AcCo2AsGe (C2/c) / ML-r2SCAN meta-GGA / R_min at the reflectivity dip 38.5 %